- BL SrBi₂O₄: ML-r²SCAN+rVV10 (remark: this method failed a lab check) work of separation 0.353 J/m²
- bilayer CrSbS4: ML-r²SCAN+rVV10 (remark: this method failed a lab check) work of separation 0.272 J/m²
- BL ZrNH: ML-r²SCAN+rVV10 (remark: this method failed a lab check) work of separation 0.473 J/m²
- BL BiOI: ML-r²SCAN+rVV10 (remark: this method failed a lab check) work of separation 0.270 J/m²
- BL Pb₅S₂I₆: ML-r²SCAN+rVV10 (remark: this method failed a lab check) work of separation 0.220 J/m²
- BL Sn(OH)₂: ML-r²SCAN+rVV10 (remark: this method failed a lab check) work of separation 0.504 J/m²
- BL Ta₂S₃: ML-r²SCAN+rVV10 (remark: this method failed a lab check) work of separation 0.368 J/m²
- bilayer SiSe2: ML-r²SCAN+rVV10 (remark: this method failed a lab check) work of separation 0.248 J/m²
- BL ScTe₂: ML-r²SCAN+rVV10 (remark: this method failed a lab check) work of separation 0.349 J/m²
- BL WAgBr₅: ML-r²SCAN+rVV10 (remark: this method failed a lab check) work of separation 0.232 J/m²
- bilayer GeTe: ML-r²SCAN+rVV10 (remark: this method failed a lab check) work of separation 0.343 J/m²
- BL CoNiS₄: ML-r²SCAN+rVV10 (remark: this method failed a lab check) work of separation 0.791 J/m²
- BL TiOI₂: ML-r²SCAN+rVV10 (remark: this method failed a lab check) work of separation 0.233 J/m²
- BL NbTcTe₄: ML-r²SCAN+rVV10 (remark: this method failed a lab check) work of separation 0.348 J/m²
- BL Na₂Hf(OH)₆: ML-r²SCAN+rVV10 (remark: this method failed a lab check) work of separation 0.456 J/m²
- BL TcO₃H: ML-r²SCAN+rVV10 (remark: this method failed a lab check) work of separation 0.525 J/m²